Predictions of a model fitted to DFT for materials that may not exist (not simulated directly):

orthorhombic BaTiO3 (100)/tetragonal BaHfN2 (001) interface | ML-r2SCAN+rVV10 (remark: this method failed a lab check) | work of separation: 3.02 J/m²